Surrogate-model predictions

ML-estimated HSE run on HfO2 (Pca21), Ta on Hf's site next to interstitial Cr finished: E_b for (Ta_Hf–Crᵢ)⁰ from Ta_Hf⁰ + Crᵢ⁰ (positive if bound) = 0.69 eV